Formula, Symmetry, Case, Theory, Remark, Midgap formation energy [eV]
BiGa2S4, "P4/nnc, no. 126", "sulfur-site chlorine (Cl(S)), at the defect's most favorable μ limit", ML-r2SCAN with HSE06 band edges, further charges may be stable, 0.7